Rough figures, taken from calculations and perturbed at random.

Going by approximate DFT (r2SCAN), the ΔE (main interface site → interfacial interstitial site) for Cu_i at the Si/Si0.75Ge0.25(001) heterointerface (sheet concentration of 1.66×10¹⁴ atoms/cm²) (remark: the alloy is an ordered stand-in) should be -0.03 eV.
Evaluating the energy change on moving the impurity from the main interface site to the Si site in the bulk of Si0.5Ge0.5 for In replacing Ge or Si at the interface between Si0.5Ge0.5 and the Si(110) substrate (sheet concentration of 1.19×10¹⁴ atoms/cm²) (remark: the alloy is an ordered stand-in) with approximate DFT (r2SCAN) gives about 0.0 eV.
We report the approximate hybrid DFT (HSE06) energy change on moving the impurity from the main interface site to the As site in the second atomic layer of In0.5Al0.5As for phosphorus occupying the arsenic site at the boundary between the In0.5Al0.5As layer and the underlying In0.5Ga0.5As(001) (sheet concentration of 1.44×10¹⁴ atoms/cm²) as -0.01 eV.
Note that the approximate DFT (r2SCAN) relative energy when substituting for Si in the first Si0.5Ge0.5 atomic layer (main interface site = 0) for Sb_Ge or Sb_Si at the Si0.5Ge0.5/Ge(001) heterointerface (sheet concentration of 1.55×10¹⁴ atoms/cm²) (remark: the alloy is an ordered stand-in) is about 0.1 eV.
As for the GaP/Si(001) heterojunction with Be replacing an interfacial Si atom (sheet concentration of 1.69×10¹⁴ atoms/cm²), the E(Si site, 2nd atomic layer of Si) − E(main interface site) with approximate DFT (r2SCAN) comes out at about 0.7 eV.
Modelling Sb in place of As or P at the interface of In0.5Al0.5As on InP(001) (1.43×10¹⁴ per cm²) with approximate DFT (r2SCAN), one finds that the energy change on moving the impurity from the main interface site to the P site in the bulk of InP is about -0.01 eV.
Approximate DFT (r2SCAN) | Ga replacing Ge or Si at the interface between Si0.75Ge0.25 and the Si(110) substrate (sheet concentration of 1.19×10¹⁴ atoms/cm²) (remark: the alloy is an ordered stand-in) | energy change on moving the impurity from the main interface site to the Si site in the second atomic layer of Si0.75Ge0.25 | 0.0 eV
Evaluating the total energy with the impurity replacing Ge in the interior of Ge minus that with it at the main interface site for N substituting for Ge or Si at the interface of Ge grown on Si0.25Ge0.75(001) (sheet concentration of 1.59×10¹⁴ atoms/cm²) (remark: another sort of site lies lower; the alloy is an ordered stand-in) with approximate hybrid DFT (HSE06) gives about 0.2 eV.
Approximate DFT (r2SCAN) predicts the total energy with the impurity replacing Si in the interior of Si minus that with it at the main interface site for a substitutional P impurity (Ge or Si site) at the Ge-on-Si(110) interface (sheet concentration of 1.59×10¹⁴ atoms/cm²) to be about 0.0 eV.
